Properties predicted by machine learning for known or invented materials (not simulated directly):

We ran ML-r2SCAN meta-GGA on RaLa₂F₈ [Pca2₁, no. 29] and found that its hole mass is 8.8 m_e. When a neutral Ta vacancy in Ta2FePt [P4/mmm] (Ta-rich) is calculated with ML-r2SCAN meta-GGA, the formation energy is 2.03 eV.